Machine-learning estimates, not calculations

1. film of NbAu₂(101̄1) on LaSeF(101̄0): surrogate r2SCAN+rVV10 (remark: this method failed a lab check: work of separation) work per unit area to separate the interface into two free surfaces 1 J/m^2